A fitted model's guesses for real and hypothetical materials (not first-principles results).

We ran ML-r²SCAN with HSE06's shift on amorphous Zr65Hf35 oxynitride with 11% N (remark: a learned potential made the glass; this method failed a lab check) and found that its estimated E_Tauc is 4.01 eV.
When amorphous Al39Hf34Zr27 oxide is calculated with ML-r²SCAN with HSE06's shift (remark: a learned potential made the glass; this method failed a lab check), the estimated E_Tauc is 5.43 eV.
We ran ML-r²SCAN with HSE06's shift on glassy Si-P-Hf-O-N (cation ratio Si:P:Hf = 53:32:15, N/(N+O) = 0.47) (remark: a learned potential made the glass; this method failed a lab check) and found that its estimated E_Tauc is 4.31 eV.
When amorphous Si48B32Al11Zr9 oxide is calculated with ML-r²SCAN with HSE06's shift (remark: a learned potential made the glass; this method failed a lab check), the estimated E_Tauc is 6.12 eV.
We ran ML-r²SCAN with HSE06's shift on amorphous Si34In7Se59 (remark: a learned potential made the glass; this method failed a lab check) and found that its estimated E_Tauc is 2.16 eV.
We ran ML-r²SCAN with HSE06's shift on glassy Ge–Sb–Se–S (18 at.% Ge, 16 at.% Sb, 59 at.% Se and 7 at.% S) (remark: a learned potential made the glass; this method failed a lab check) and found that its estimated E_Tauc is 1.74 eV.
When glassy Al–Sn–Ge–S (11 at.% Al, 6 at.% Sn, 54 at.% Ge and 29 at.% S) is calculated with ML-r²SCAN with HSE06's shift (remark: a learned potential made the glass; this method failed a lab check), the estimated E_Tauc is 0.84 eV.
When amorphous La52Hf27Zr21 oxide is calculated with ML-r²SCAN with HSE06's shift (remark: a learned potential made the glass; this method failed a lab check), the estimated E_Tauc is 5.29 eV.